ML-r2SCAN+U gives the (10-14) surface of BaNi(CO3)2 (R-3m) (from the bulk band edges) an ionization energy of 5.93 eV. ML-r²SCAN predicts that the (001) GdSO<sub>4</sub>Cl surface (C2/m, no. 12) (from the bulk band edges) has an ionization energy of 8.72 eV. ML-HSE gives the (100) SrGe<sub>2</sub>O<sub>5</sub> surface (P-1, no. 2) (from the bulk band edges) an ionization energy of 8.12 eV. ML-r2SCAN+U predicts that the (010) surface of BaTi3O8 (C2/m) (from the bulk band edges) has an ionization energy of 6.17 eV. ML-r2SCAN+rVV10 gives the (100) Bi<sub>3</sub>ScS<sub>6</sub> surface (P2<sub>1</sub>/m, no. 11) (from the bulk band edges) an ionization energy of 5.18 eV. ML-HSE predicts that the (11-2) Cu<sub>2</sub>Zn<sub>7</sub>O<sub>9</sub> surface (P-1, no. 2) (from the bulk band edges) has an ionization energy of 6.37 eV. ML-HSE predicts that the (100) C<sub>9</sub>H<sub>17</sub>NO<sub>2</sub> surface (P-1, no. 2) (from the bulk band edges) has an ionization energy of 6.03 eV. ML-HSE predicts that the (001) BaLu<sub>2</sub>Si<sub>2</sub>O<sub>7</sub>F<sub>2</sub> surface (P-1, no. 2) (from the bulk band edges) has an ionization energy of 7.30 eV. ML-HSE gives the (201) surface of Na3Ga2RhO6 (C2/m) (from the bulk band edges) an ionization energy of 5.03 eV. ML-r²SCAN gives the (001) surface of Ca4As2O9 (P21/c) (from the bulk band edges) an ionization energy of 5.73 eV. ML-HSE predicts that the (10-14) NaV(MnO<sub>4</sub>)<sub>2</sub> surface (R-3, no. 148) (from the bulk band edges) has an ionization energy of 8.42 eV. ML-HSE gives the (001) SrBeO<sub>2</sub> surface (Pnma, no. 62) (from the bulk band edges) an ionization energy of 6.51 eV. ML-r²SCAN predicts that the (101) Al<sub>2</sub>PN surface (I-42d, no. 122) (from the bulk band edges) has an ionization energy of 5.82 eV. ML-r²SCAN predicts that the (20-1) surface of H30C23N2O5 (Cm) (from the bulk band edges) has an ionization energy of 5.20 eV. ML-HSE gives the (11-22) ordered In<sub>0.5</sub>GaAl<sub>0.5</sub>O<sub>3</sub> surface (P6<sub>3</sub>/mcm, no. 193) (from the bulk band edges) an ionization energy of 8.29 eV. ML-HSE gives the (0001) Ga<sub>9</sub>Sb<sub>7</sub>Se<sub>9</sub> surface (R3, no. 146) (from the bulk band edges) an ionization energy of 5.40 eV. ML-HSE predicts that the (100) CaLaMgRuO<sub>6</sub> surface (I-4, no. 82) (from the bulk band edges) has an ionization energy of 6.89 eV. ML-r2SCAN+rVV10 gives a (11-1) slab of CuB2NH2Br (P-1) (from the bulk band edges) an ionization energy of 5.33 eV. ML-HSE predicts that the (001) Sr<sub>3</sub>Th<sub>2</sub>O<sub>7</sub> surface (I4/mmm, no. 139) (from the bulk band edges) has an ionization energy of 4.90 eV. ML-r²SCAN gives the (101) surface of Ba2TiO4 (I4/mmm) (from the bulk band edges) an ionization energy of 3.90 eV. ML-HSE predicts that the (101) surface of BiAsS4 (Ibca) (from the bulk band edges) has an ionization energy of 6.49 eV. ML-HSE predicts that the (111) Ca<sub>6</sub>NbO<sub>8</sub> surface (Fm-3m, no. 225) (from the bulk band edges) has an ionization energy of 3.68 eV. ML-r2SCAN+U predicts that the (010) Zn<sub>5</sub>Ni<sub>24</sub>CrO<sub>30</sub> surface (C2/m, no. 12) (from the bulk band edges) has an ionization energy of 3.72 eV. ML-HSE gives the (010) surface of SrAgNbO4 (P21/m) (from the bulk band edges) an ionization energy of 7.17 eV.